Predictions of a model fitted to DFT for known or invented materials:

ML-r2SCAN+rVV10 run on Au (001) on WSi-terminated W5Si3 (110) (W5Si3 type) (remark: this method failed a lab check) finished: interfacial work of separation = 3.4 J/m^2
ML-r2SCAN+rVV10 run on Sn (100) on Si-terminated Ti3SiC2 (0001) (312 MAX type) (remark: this method failed a lab check) finished: interfacial work of separation = 1.5 J/m^2
ML-r2SCAN+rVV10 run on NiAl (110) on LaInO3 (001) (orthorhombic perovskite type) (remark: this method failed a lab check) finished: interfacial work of separation = 1.8 J/m^2
ML-r2SCAN+rVV10 run on Ta (110) on CaZrO3 (001) (orthorhombic perovskite type) (remark: this method failed a lab check) finished: interfacial work of separation = 2.2 J/m^2
ML-r2SCAN+rVV10 run on Pt3Sn (111) on TiN (001) (rock salt type) (remark: this method failed a lab check) finished: interfacial work of separation = 2.2 J/m^2
ML-r2SCAN+rVV10 run on Ag (111) on Nb2C (0001) (anti-CdI2 type) (remark: this method failed a lab check) finished: interfacial work of separation = 3.2 J/m^2
ML-r2SCAN+rVV10 run on Os (0001) on NbN (001) (rock salt type) (remark: this method failed a lab check) finished: interfacial work of separation = 3.5 J/m^2
ML-r2SCAN+rVV10 run on Ag (001) on Zr-terminated Zr2SnC (0001) (211 MAX type) (remark: this method failed a lab check) finished: interfacial work of separation = 3.1 J/m^2
ML-r2SCAN+rVV10 run on Tl (0001) on MgTiO3 (10−14) (ilmenite type) (remark: this method failed a lab check) finished: interfacial work of separation = 0.5 J/m^2
ML-r2SCAN+rVV10 run on Pb (001) on C-terminated WC (0001) (tungsten carbide type) (remark: this method failed a lab check) finished: interfacial work of separation = 2.2 J/m^2
ML-r2SCAN+rVV10 run on In(101) on Mo2N(001) (anti-anatase structure) (remark: this method failed a lab check) finished: interfacial work of separation = 2.1 J/m^2
ML-r2SCAN+rVV10 run on Al(001) on RhSi(110) (FeSi structure) (remark: this method failed a lab check) finished: interfacial work of separation = 2.4 J/m^2
ML-r2SCAN+rVV10 run on CoAl (110) on PbF2 (111) (fluorite type) (remark: this method failed a lab check) finished: interfacial work of separation = 0.8 J/m^2
ML-r2SCAN+rVV10 run on Ir (111) on TaB (111) (CrB type) (remark: this method failed a lab check) finished: interfacial work of separation = 5.4 J/m^2
ML-r2SCAN+rVV10 run on Rh (001) on BaWO4 (001) (scheelite type) (remark: this method failed a lab check) finished: interfacial work of separation = 1.0 J/m^2
ML-r2SCAN+rVV10 run on Al (001) on Sc2Si2O7 (111) (thortveitite type) (remark: this method failed a lab check) finished: interfacial work of separation = 0.8 J/m^2
ML-r2SCAN+rVV10 run on AgMg(110) on In2O3(11−20) (corundum structure) (remark: this method failed a lab check) finished: interfacial work of separation = 1.9 J/m^2
ML-r2SCAN+rVV10 run on Au (001) on BaO-terminated BaTiO3 (001) (cubic perovskite type) (remark: this method failed a lab check) finished: interfacial work of separation = 0.7 J/m^2
ML-r2SCAN+rVV10 run on Ag(001) on TaSi2(10−11) (C40 structure) (remark: this method failed a lab check) finished: interfacial work of separation = 2.3 J/m^2
ML-r2SCAN+rVV10 run on Fe (110) on WB (110) (α-MoB type) (remark: this method failed a lab check) finished: interfacial work of separation = 4.4 J/m^2
ML-r2SCAN+rVV10 run on Al3Sc (111) on Sb2O3 (100) (valentinite type) (remark: this method failed a lab check) finished: interfacial work of separation = 0.4 J/m^2
ML-r2SCAN+rVV10 run on Al3Sc (111) on In2O3 (0001) (corundum structure) (remark: this method failed a lab check) finished: interfacial work of separation = 1.7 J/m^2
ML-r2SCAN+rVV10 run on Ce (001) on Ga2O3 (01−12) (corundum structure) (remark: this method failed a lab check) finished: interfacial work of separation = 2.8 J/m^2
ML-r2SCAN+rVV10 run on Pb (111) on Ti-terminated Ti5Si3 (0001) (Mn5Si3 type) (remark: this method failed a lab check) finished: interfacial work of separation = 1.9 J/m^2
ML-r2SCAN+rVV10 run on Ba (110) on LaAlO3 (10−10) (rhombohedral perovskite type) (remark: this method failed a lab check) finished: interfacial work of separation = 1.1 J/m^2
ML-r2SCAN+rVV10 run on Rh (001) on NbC (001) (rock salt type) (remark: this method failed a lab check) finished: interfacial work of separation = 3.9 J/m^2
ML-r2SCAN+rVV10 run on V (110) on Ta2C (01−11) (anti-CdI2 type) (remark: this method failed a lab check) finished: interfacial work of separation = 4.7 J/m^2
ML-r2SCAN+rVV10 run on Os (0001) on C-terminated Ti3AlC (111) (antiperovskite type) (remark: this method failed a lab check) finished: interfacial work of separation = 5.5 J/m^2
ML-r2SCAN+rVV10 run on Ni (001) on B-terminated ReB2 (0001) (rhenium diboride type) (remark: this method failed a lab check) finished: interfacial work of separation = 4.1 J/m^2
ML-r2SCAN+rVV10 run on Y (0001) on Al2O3 (01−12) (corundum structure) (remark: this method failed a lab check) finished: interfacial work of separation = 2.0 J/m^2
ML-r2SCAN+rVV10 run on Re (0001) on Sn-terminated Zr2SnC (0001) (211 MAX type) (remark: this method failed a lab check) finished: interfacial work of separation = 3.4 J/m^2
ML-r2SCAN+rVV10 run on Pd (111) on HfO2 (110) (polar orthorhombic hafnia structure) (remark: this method failed a lab check) finished: interfacial work of separation = 1.7 J/m^2